Rough figures, taken from calculations and perturbed at random

TiN in Fm-3m, Zr migration by the vacancy mechanism, rock-salt, on Ti's site, paired with a vacancy of Ti / approximate r²SCAN / migration barrier (in all three dimensions): 4.17 eV
Rh, vacancy-mediated Pd diffusion on the Rh sublattice / approximate r²SCAN / migration barrier (in all three dimensions): 1.88 eV
Al2O3 in R-3c, vacancy-mediated F diffusion on the O sublattice, corundum, charge state +1 / approximate r²SCAN (remark: At the highest saddle the closed shell isn't the lowest electronic state) / migration barrier (in all three dimensions): 4.84 eV
MgO in Fm-3m, C migration by the vacancy mechanism, rock-salt, on O's site, paired with a vacancy of O, charge -2 / approximate r²SCAN / migration barrier (in all three dimensions): 4.66 eV
BeO in P63mc, Cr diffusing interstitially, wurtzite, charge state +3, unpaired electrons: 3 / approximate r²SCAN / migration barrier (within the (0 0 1) plane): 2.47 eV
AlN in P63mc, Be migration by the interstitial mechanism, wurtzite, charge +2 / approximate HSE (remark: The lowest form's or the saddle's largest moves, in the smaller cell and then in HSE06, add up to over 0.8 Å, so HSE06's value is less sure) / migration barrier (within the (0 0 1) plane): 0.94 eV
YOF in R-3m, Au migration by the interstitial mechanism, rhombohedral, charge +1 / approximate r²SCAN / migration barrier (within the (0 0 1) plane): 1.18 eV
ZrSiO4 in I41/amd, Ru migration by the interstitial mechanism, zircon-type, charge +2 / approximate r²SCAN (remark: At the highest saddle the closed shell isn't the lowest electronic state; If the spin changes on the way, to 2 unpaired electrons, the barrier in r2SCAN could be as low as 1.82 eV; If the spin changes on the way, to 2 unpaired electrons, the barrier in HSE06 could be as low as 1.93 eV) / migration barrier (along [0 0 1]): 1.89 eV
LaAlO3 in R-3c, W migration by the interstitial mechanism, rhombohedral, charge +2, unpaired electrons: 2 / approximate r²SCAN (remark: If the spin changes on the way, to 0 unpaired electrons, the barrier in r2SCAN could be as low as 1.05 eV, or lower if opposite spins part; If the spin changes on the way, to 0 unpaired electrons, the barrier in HSE06 could be as low as 1.02 eV, or lower if opposite spins part) / migration barrier (along [1 2 -1]): 1.32 eV
TiO2 in P42/mnm, Ar migration by the interstitial mechanism, rutile, charge 0 / approximate r²SCAN (remark: In r2SCAN a form with the displaced host atom further from the guest, or the host further rearranged, lies up to 0.3 eV below the lowest compact form) / migration barrier (along [0 0 1]): 1.09 eV
ZrO2 in P42/nmc, B diffusing interstitially, tetragonal, charge state +3 / approximate r²SCAN (remark: With this defect the whole of the smaller supercell can distort from the tetragonal structure, and fall in r2SCAN by 0.2 eV) / migration barrier (within the (0 0 1) plane): 1.31 eV
HfO2 in P21/c, As migration by the interstitial mechanism, monoclinic, charge +3 / approximate r²SCAN / migration barrier (along [1 0 1]): 3.31 eV
Sc2O3 in Ia-3, Sn diffusing interstitially, bixbyite, charge state 0 / approximate HSE / migration barrier (in all three dimensions): 2.36 eV
CdTe, Pd diffusing interstitially, charge state 0 / approximate HSE / migration barrier (in all three dimensions): 0.32 eV
AlAs, P diffusing interstitially, charge state +1 / approximate r²SCAN / migration barrier (in all three dimensions): 1.05 eV
GeO2 in P3121, Ga migration by the interstitial mechanism, α-quartz, charge +1 / approximate r²SCAN (remark: The lowest form's or the saddle's largest moves, in the smaller cell and then in HSE06, add up to over 0.8 Å, so HSE06's value is less sure) / migration barrier (along [0 0 1]): 1.14 eV
Si3N4 in P63/m, S migration by the interstitial mechanism, β-phase, charge 0 / approximate HSE / migration barrier (along [0 0 1]): 1.37 eV
Pt, vacancy-mediated Ti diffusion on the Pt sublattice / approximate r²SCAN (remark: The lowest form has the vacancy as far from the guest as the definition allows, so they may repel, and be kept together only by the definition) / migration barrier (in all three dimensions): 1.77 eV
In2O3 in Ia-3, vacancy-mediated Ge diffusion on the In sublattice, bixbyite, charge state -2 / approximate HSE / migration barrier (in all three dimensions): 2.3 eV